Surrogate-model predictions

With ML-estimated HSE06, we obtain for the Si_O-Ni_i pair in monoclinic HfO2 (remark: shallow levels aren't counted) a E(+8/+6) − E_VBM of 1.3 eV.